Estimated by a model fitted to DFT

Compound & Space group & Case & Method & Migration barrier [eV] \\
\hline
corundum Al2O3 & R-3c, #167 & Cr hopping between interstitial positions, +2 charge state & surrogate r2SCAN meta-GGA & 3.62 \\